LuGe2O5F (space group Pnma, #62), F-site Cl, in the growth limit that most favours this defect
functional: ML-r2SCAN with HSE06 band edges
remark: further charges may be stable
midgap formation energy: 2.3 eV

Ni2P5O15 (space group P2/c, #13)
functional: ML-r2SCAN+U
free-carrier plasma frequency: 0.4 eV

Sr2Si (space group Pnma), (001) surface, from the bulk band edges
functional: ML-DFT-r2SCAN
VBM depth below vacuum: 2.4 eV

P6_3/mmc SrIn2P2 (10-10) covered by Fm-3m PbSe (100)
functional: ML-r2SCAN+rVV10
remark: this method failed a lab check
interface separation energy: 0.5 J/m²

ordered AgIn0.5Al0.5Te2 (space group I-4, #82), vacancy on the Ag sublattice
functional: ML-DD-RSH-CAM
remark: further charges may be stable
transition level ε(-/0) measured from the VBM: 0.0 eV

Fdd2 ZrV2S6 (100) with a Fm-3m LiCl (100) overlayer
functional: ML-r2SCAN+rVV10 with HSE06 band edges
VBO (LiCl relative to ZrV2S6): -1.6 eV

(103) Mg12Fe15Ni9O43 surface (space group I4/mcm, #140), from the bulk band edges
functional: ML-DFT-HSE06
VBM depth below vacuum: 5.8 eV

Hf8H4N (space group R-3m, #166)
functional: ML-DFT-r2SCAN
bulk modulus K: 138 GPa

LaNaTeS (space group P2_1/c, #14)
functional: ML-r2SCAN+rVV10
κL (avg., isotopically pure, 300 K, r2SCAN-BTE): 1.7 W m⁻¹ K⁻¹

a-Ge–Si–S (31 at.% Ge, 29 at.% Si and 40 at.% S)
functional: ML-r2SCAN+D3
remark: a learned potential made the glass
ΔEf: -0.2 eV per atom

BiSnSbO6 (space group P-31c, #163), O-site N, in the growth limit that most favours this defect
functional: ML-r2SCAN with HSE06 band edges
remark: further charges may be stable
midgap formation energy: 2.8 eV

Ba2ZnMoO6 (space group Fm-3m, #225), Zn-site Li, in the growth limit that most favours this defect
functional: ML-r2SCAN with HSE06 band edges
remark: further charges may be stable
midgap formation energy: 0.1 eV

Ba2La4TiBiTe6 (space group P2_1/m, #11)
functional: ML-DFT-HSE06
estimated energy gap: 0.2 eV

a-MgSiTaON (35.5 at.% Mg, 7.1 at.% Si, 4.7 at.% Ta, 34.7 at.% O and 17.9 at.% N)
functional: an ML model of a learned potential
density: 3.8 g cm⁻³

junction between In0.9375Ga0.0625As and AlAs grown on GaP(001)
functional: ML-HSE06 with spin–orbit coupling
remark: this method failed a lab check
VBO (In0.9375Ga0.0625As relative to AlAs): 0.9 eV

Cu (001)–TiAl-terminated Ti3AlN (001) (antiperovskite type) interface
functional: ML-r2SCAN+rVV10
remark: this method failed a lab check
work of interfacial separation per unit area: 3.3 J/m²

(041) LaPdNi4 surface (space group Cmmm, #65)
functional: ML-DFT-r2SCAN
vacuum work function: 3.7 eV

Na3NpS4(SH)2 (space group Fdd2, #43)
functional: ML-DFT-r2SCAN
static dielectric constant ε0: 9

a-Sb–Se–S (20 at.% Sb, 24 at.% Se and 56 at.% S)
functional: ML-r2SCAN+D3
remark: a learned potential made the glass
estimated band gap Eg excluding band-tail states: 1.4 eV

(010) GePO3F surface (space group P2_1/c, #14), from the bulk band edges
functional: ML-DFT-HSE06
VBM depth below vacuum: 7.6 eV

a-B–C–N (21 at.% B, 64 at.% C and 15 at.% N, 2.968 g/cm3)
functional: ML-r2SCAN+rVV10
remark: a learned potential made the glass
elastic modulus: 550 GPa

Y4SiSe2 (space group Cmcm)
functional: ML-DFT-r2SCAN
estimated energy gap: 0.0 eV

largely disordered MoZn on a-HfO2, with 7 O/nm² at the interface
functional: ML-DFT-r2SCAN
remark: a learned potential made the glass; this method failed a lab check
EWF: 4.8 eV

potassium metavanadate (space group Pc, #7)
functional: ML-DFT-PBEsol
remark: without LO-TO splitting
highest Γ-point phonon frequency: 969 cm-1